Estimates, from a fitted model

For each compound: ML-estimated melting point [K]; ML-estimated highest phonon frequency [cm^-1]
Ga₂₆Ru₈Sn₉: 970, 270
CNi2: 1393, 740
TiAl4: 1429, 370
phosphorus(V) iodide: 381, 360
C₇Se₂H₃: 533, 3200
CrPtZn: 1634, 240
Cl₀.₉₉O₀.₀₁Br: 215, 470
Sr6ZrO8: 2443, 550